BaBi<sub>2</sub>O<sub>6</sub> (P-31m, trigonal), (2-1-12) facet / ML-r²SCAN+rVV10 / ionization potential (IP): 6.7 eV